{"formula": "Na6MnBr8", "sg": "Fm-3m", "xc": "ML-r2SCAN+U+rVV10", "electron effective mass [m₀]": 0.68}